amorphous Si25.9Al17.3O15.4N41.5; ML-r2SCAN+rVV10 (remark: a learned potential made the glass); density ρ 3.02 g cm⁻³
amorphous Al29.4Sr7.2Mg6O57.4; ML-r2SCAN+rVV10 (remark: a learned potential made the glass); density ρ 3.31 g cm⁻³
amorphous Hf23Zr6Si4.3O66.7; ML-r2SCAN+rVV10 (remark: a learned potential made the glass); density ρ 7.86 g cm⁻³
a-SiBOxNy (Si:B = 77:23, O:N = 20:80); ML-r2SCAN+rVV10 (remark: a learned potential made the glass); density ρ 2.80 g cm⁻³
amorphous B19.5Zn11.9In11O57.6; ML-r2SCAN+rVV10 (remark: a learned potential made the glass); density ρ 4.60 g cm⁻³
amorphous Zr61Hf17Lu13La9 oxide; ML-r2SCAN+rVV10 (remark: a learned potential made the glass); density ρ 6.71 g cm⁻³
amorphous Si19.8Ge9.2Ga5.1O65.8; ML-r2SCAN+rVV10 (remark: a learned potential made the glass); density ρ 2.90 g cm⁻³
amorphous GeAsSbTe (atomic ratio Ge:As:Sb:Te = 49:14:8:29); ML-r2SCAN+rVV10 (remark: a learned potential made the glass); density ρ 5.45 g cm⁻³
amorphous Al22.5Y10.1Ti6.2O61.2; ML-r2SCAN+rVV10 (remark: a learned potential made the glass); density ρ 3.91 g cm⁻³
amorphous AgTeSe (atomic ratio Ag:Te:Se = 22:61:17); ML-r2SCAN+rVV10 (remark: a learned potential made the glass); density ρ 6.46 g cm⁻³
amorphous ZrNiCuW (atomic ratio Zr:Ni:Cu:W = 63:17:14:6); ML-DFT-r2SCAN (remark: a learned potential made the glass); density ρ 7.68 g cm⁻³
amorphous Si64Ca20Sr16 oxide; ML-r2SCAN+rVV10 (remark: a learned potential made the glass); density ρ 2.92 g cm⁻³
amorphous Si26.3K14.1O59.6; ML-r2SCAN+rVV10 (remark: a learned potential made the glass); density ρ 2.28 g cm⁻³
amorphous In33.1Si4.7Zn1.6O60.6; ML-r2SCAN+rVV10 (remark: a learned potential made the glass); density ρ 6.34 g cm⁻³
amorphous Y51La49 oxynitride with 13% N; ML-r2SCAN+rVV10 (remark: a learned potential made the glass); density ρ 5.62 g cm⁻³
amorphous FeCoSiP (atomic ratio Fe:Co:Si:P = 58:10:10:22); ML-DFT-r2SCAN (remark: a learned potential made the glass); density ρ 6.85 g cm⁻³